ML-r2SCAN gives AgCuAsO4 (space group P21/c) (at 300 K) a lattice thermal conductivity in 100 nm grains of 1.03 W/(m K). ML-r2SCAN gives Sr2Ca2Si3Ge3S16 (space group P-1) (at 300 K) a lattice thermal conductivity in 100 nm grains of 0.55 W/(m K). ML-r²SCAN+U gives perovskite TmVO3 (at 300 K) a lattice thermal conductivity in 100 nm grains of 4.02 W/(m K). ML-r2SCAN gives praseodymium stannate (space group Fd-3m) (at 300 K) a lattice thermal conductivity in 100 nm grains of 3.43 W/(m K). ML-r2SCAN gives PbCd2PS4 (space group Cm) (at 300 K) a lattice thermal conductivity in 100 nm grains of 0.61 W/(m K). ML-r2SCAN gives BiCu2O2(SbO4) (space group Pnma) (at 300 K) a lattice thermal conductivity in 100 nm grains of 2.40 W/(m K). ML-r²SCAN+U gives TiV3CrSn3F23 (space group P3) (at 300 K) a lattice thermal conductivity in 100 nm grains of 0.97 W/(m K). ML-r²SCAN+rVV10 gives K3LaAs2 (space group Ibam) (at 300 K) a lattice thermal conductivity in 100 nm grains of 0.74 W/(m K). ML-r²SCAN+rVV10 predicts that PtC3S4 (space group P42/m) (at 300 K) has a lattice thermal conductivity in 100 nm grains of 5.3 W/(m K). ML-r²SCAN+U predicts that SrCo2(AsO4)2 (space group P-3) (at 300 K) has a lattice thermal conductivity in 100 nm grains of 1.24 W/(m K). ML-r²SCAN+rVV10 predicts that Ra2ZnSbN (space group P21/m) (at 300 K) has a lattice thermal conductivity in 100 nm grains of 1.41 W/(m K). ML-r²SCAN+rVV10 predicts that CuAlP2N6 (space group Cm) (at 300 K) has a lattice thermal conductivity in 100 nm grains of 7.4 W/(m K). ML-r2SCAN predicts that SrLaGa3O7 (space group Cmm2) (at 300 K) has a lattice thermal conductivity in 100 nm grains of 1.27 W/(m K). ML-r2SCAN predicts that LiCuUS3 (space group Cmcm) (at 300 K) has a lattice thermal conductivity in 100 nm grains of 2.42 W/(m K). ML-r²SCAN+U predicts that SrMoP2O7 (space group P-1) (at 300 K) has a lattice thermal conductivity in 100 nm grains of 2.00 W/(m K). ML-r2SCAN gives Ga2GeMo7O26 (space group Ama2) (at 300 K) a lattice thermal conductivity in 100 nm grains of 1.17 W/(m K). ML-r2SCAN gives Ba3SrTi2Sn2O12 (space group P21) (at 300 K) a lattice thermal conductivity in 100 nm grains of 2.51 W/(m K). ML-r²SCAN+rVV10 gives Sb2Te2S (space group R-3m) (at 300 K) a lattice thermal conductivity in 100 nm grains of 1.26 W/(m K). ML-r2SCAN predicts that AlN3 (space group C2) (at 300 K) has a lattice thermal conductivity in 100 nm grains of 7.5 W/(m K). ML-r2SCAN predicts that gallium niobate (space group C2/m) (at 300 K) has a lattice thermal conductivity in 100 nm grains of 5.5 W/(m K). ML-r²SCAN+rVV10 gives Ac4OsBr4 (space group C2/c) (at 300 K) a lattice thermal conductivity in 100 nm grains of 0.85 W/(m K). ML-r²SCAN+rVV10 gives AgMg2AlSe4 (space group I-42m) (at 300 K) a lattice thermal conductivity in 100 nm grains of 1.56 W/(m K). ML-r²SCAN+rVV10 predicts that Ag2InGaSe4 (space group I-4) (at 300 K) has a lattice thermal conductivity in 100 nm grains of 0.49 W/(m K). ML-r²SCAN+rVV10 gives Ge4TeSe3 (space group R3m) (at 300 K) a lattice thermal conductivity in 100 nm grains of 1.83 W/(m K).